{"compound": "Ga4Co3", "space_group": "#38", "method": "ML-r²SCAN", "ρ(300 K) [uOhm cm]": 28.3}
{"compound": "SnZn2As2Se", "space_group": "#156", "method": "ML-r2SCAN+rVV10", "B_0 [GPa]": 64}
{"compound": "NbFeNiIr", "space_group": "Pmmm", "method": "ML-r²SCAN", "shear modulus of elasticity [GPa]": 118}
{"compound": "Zn8Se7S", "space_group": "#216", "system": "aluminum substituting for zinc", "method": "ML-HSE", "remark": "further charges may be stable", "(+1/0) thermodynamic transition level above the valence band edge [eV]": 2.45}
{"compound": "Hf2Ge3Si", "space_group": "#51", "method": "ML-r²SCAN", "B_0 [GPa]": 125}
{"compound": "LaGeNO6", "space_group": "#14", "method": "ML-r²SCAN", "average electron effective mass [mₑ]": 5.5}
{"compound": "Cmc21 Si2N2O(010) on a P-3m1 La2O2Se(0001) substrate", "method": "ML-r2SCAN+rVV10 with HSE06 band edges", "valence band lineup (Si2N2O measured from La2O2Se) [eV]": -0.77}
{"compound": "MgIn electrode on a-ZrO2", "method": "ML-r²SCAN", "remark": "a learned potential made the glass; this method failed a lab check", "effective gate work function φ_m,eff [eV]": 3.54}